Estimates for ideal, clean interfaces

We ran ML-r2SCAN+rVV10 on the hexagonal Ti(0001)/cubic RhSi(100) interface and found that its W_sep is 4.3 J m-2.

We ran ML-r2SCAN+rVV10 on Sn(100) on CaMoO4(001) (scheelite structure) (remark: this method failed a lab check: a work of adhesion's change between two substrates) and found that its W_sep is 0.3 J m-2.

When the hexagonal LaCu2(0001)/hexagonal SrCuAs(0001) interface is calculated with ML-r2SCAN+rVV10 (remark: this method failed a lab check: work of separation), the W_sep is 1.2 J m-2.

We ran ML-r2SCAN+rVV10 on F-43m BeSe(110) on Fd-3m Ca2Ta2O7(110) and found that its W_sep is 1 J m-2.

We ran ML-r2SCAN+rVV10 on C2/c Cu6Sn5(001) on Pbcn Rh2O3(010) (remark: this method failed a lab check: work of separation) and found that its W_sep is 2.2 J m-2.

We ran ML-r2SCAN+rVV10 on the cubic Na(100)/cubic CrN(100) interface (remark: this method failed a lab check: work of separation) and found that its W_sep is 1 J m-2.

We ran ML-r2SCAN+rVV10 on the cubic Cu(100)/cubic YPd3(110) interface and found that its W_sep is 3.2 J m-2.

When the tetragonal In(001)/trigonal Ti2O(01-11) interface is calculated with ML-r2SCAN+rVV10, the W_sep is 1.9 J m-2.

When Cmc21 MoP2(010) on P-3m1 MgI2(01-11) is calculated with ML-r2SCAN+rVV10 (remark: this method failed a lab check: work of separation), the W_sep is 0.3 J m-2.

When the Al(001)/fluorite-type CdF2(110) interface is calculated with ML-r2SCAN+rVV10 (remark: this method failed a lab check: a work of adhesion's change between two substrates), the W_sep is 1.3 J m-2.

We ran ML-r2SCAN+rVV10 on the rhombohedral RbYS2(0001)/tetragonal K2PdCl4(100) interface and found that its W_sep is 0.7 J m-2.

We ran ML-r2SCAN+rVV10 on the rhombohedral Sr2NBr(10-14)/trigonal CaZn2As2(10-11) interface and found that its W_sep is 0.9 J m-2.

We ran ML-r2SCAN+rVV10 on the orthorhombic Ti3B4(001)/hexagonal K3Sb(0001) interface (remark: this method failed a lab check: work of separation) and found that its W_sep is 0.7 J m-2.

We ran ML-r2SCAN+rVV10 on the cubic KZnF3(110)/rhombohedral RbDyS2(10-14) interface and found that its W_sep is 0.7 J m-2.

When I-42d AgInSe2(110) on I-42d CdSnAs2(110) is calculated with ML-r2SCAN+rVV10, the W_sep is 1.1 J m-2.

We ran ML-r2SCAN+rVV10 on the monoclinic TaSb2(001)/monoclinic LaNbO4(22-1) interface (remark: this method failed a lab check: work of separation) and found that its W_sep is 1.8 J m-2.

When the cubic Ag(110)/orthorhombic Pd3B(001) interface is calculated with ML-r2SCAN+rVV10, the W_sep is 2.2 J m-2.

We ran ML-r2SCAN+rVV10 on the tetragonal CoPt(101)/cubic NbIr3(111) interface and found that its W_sep is 5 J m-2.

When the monoclinic V2O5(001)/cubic ZnRh2O4(111) interface is calculated with ML-r2SCAN+rVV10, the W_sep is 1.2 J m-2.

We ran ML-r2SCAN+rVV10 on the Cu(001)/ζ-Fe2N-type W2C(101) interface (remark: this method has passed no lab check, and failed one on pairs that react) and found that its W_sep is 3.4 J m-2.

We ran ML-r2SCAN+rVV10 on the rhombohedral Ti8C5(01-12)/orthorhombic CuSbS2(001) interface (remark: this method failed a lab check: work of separation) and found that its W_sep is 2.9 J m-2.

When the cubic GaAs(111)B/tetragonal BaS3(100) interface is calculated with ML-r2SCAN+rVV10, the W_sep is 1.3 J m-2.

When I4/mcm Ta2Si(112) on Cmcm DyCl3(010) is calculated with ML-r2SCAN+rVV10 (remark: this method failed a lab check: work of separation), the W_sep is 1 J m-2.

We ran ML-r2SCAN+rVV10 on the Pd(111)/valentinite-type Sb2O3(100) interface (remark: this method failed a lab check: a work of adhesion's change between two substrates) and found that its W_sep is 0.9 J m-2.

We ran ML-r2SCAN+rVV10 on the tetragonal Zr2Si(001)/tetragonal Ta4N5(001) interface and found that its W_sep is 3.8 J m-2.

When the orthorhombic CaNb2O6(100)/hexagonal GaN(11-20) interface is calculated with ML-r2SCAN+rVV10, the W_sep is 1 J m-2.

We ran ML-r2SCAN+rVV10 on the Sr(111)/lithium niobate-type LiNbO3(11−20) interface (remark: this method failed a lab check: a work of adhesion's change between two substrates) and found that its W_sep is 1.5 J m-2.

We ran ML-r2SCAN+rVV10 on the tetragonal TiGa3(001)/cubic TbZn(100) interface and found that its W_sep is 2.9 J m-2.

When the Fe(110)/Ti-terminated 211 MAX-type Ti2AlN(0001) interface is calculated with ML-r2SCAN+rVV10 (remark: this method has passed no lab check, and failed one on pairs that react), the W_sep is 5.2 J m-2.

When the cubic ZrRh3(100)/orthorhombic YCuS2(100) interface is calculated with ML-r2SCAN+rVV10 (remark: this method failed a lab check: work of separation), the W_sep is 2.3 J m-2.

We ran ML-r2SCAN+rVV10 on the cubic TiC(100)/tetragonal NbP(001) interface and found that its W_sep is 3.3 J m-2.

We ran ML-r2SCAN+rVV10 on the cubic NdB6(111)/tetragonal PrOI(001) interface (remark: this method failed a lab check: work of separation) and found that its W_sep is 0.3 J m-2.